Source of all values: a machine-learned model estimating the named method's output, not calculations or measurements. Some random noise has been added.

If surrogate r2SCAN is used for interstitial Ti at the interface of Si(001) with an overlayer of Lu (remark: an idealized interface), the resulting interfacial segregation energy is -2.36 eV.
Our surrogate r2SCAN estimate of the interface segregation energy (referenced to the dopant inside the semiconductor, negative if the best interface site attracts it) for the Cl interstitial sitting between the Yb film and the Si(111) surface (remark: an idealized interface) is -4.1 eV.
The entry for substitutional S on the Si site at the buried interface of Al-covered Si(110) (remark: an idealized interface) records the surrogate r2SCAN interfacial dopant segregation energy as -2.95 eV.
When the amorphous B0.9Hf0.1O1.55/Si(001) heterointerface hosting interstitial H (remark: an idealized interface; a learned potential made the glass) is treated with surrogate r2SCAN, the segregation energy (minimum dopant energy over interface sites minus its energy within the semiconductor) is -0.57 eV.
For substitutional Bi on the Si site at the interface that Si(111) forms with YIn (remark: an idealized interface), surrogate r2SCAN gives the dopant segregation energy as -1.6 eV.
Entry for the S-on-Si substitution at the interface of Si(110) with an overlayer of CoSi2 (remark: an idealized interface): surrogate r2SCAN dopant segregation energy (positive if the dopant prefers the semiconductor interior to every interface site) = -1.63 eV.
At the surrogate r2SCAN level, the segregation energy per atom (most stable interface position minus a position inside the semiconductor) for an interface between Zr and Si(111) containing Ga substituting for Si (remark: an idealized interface) is about -1.0 eV.
For C substituting for Si at the interface of Si(111) with an overlayer of NbO (relaxed from COD 1010410) (remark: an idealized interface), we find the surrogate r2SCAN interfacial segregation energy (energy at the preferred interface site, taking the semiconductor interior as zero) to be about -0.63 eV.
The surrogate r2SCAN segregation energy (negative when the best interface site is more stable than a site inside the semiconductor) for Mg on a host lattice site at the boundary between Si(001) and a film of amorphous Al2Mg2O5 (remark: an idealized interface; a learned potential made the glass) is -1.3 eV.
Entry for RhTe2 on Ge(110) with the Se-on-Ge substitution at the interface (remark: an idealized interface): surrogate r2SCAN minimum segregation energy (interface minus semiconductor interior, at the most favourable site) = about -1.75 eV.
Property: minimum segregation energy (interface minus semiconductor interior, at the most favourable site); system: Pd at an interstitial site in the interfacial region of Ta3Au/Si(110) (remark: an idealized interface); surrogate r2SCAN value: -2.7 eV.
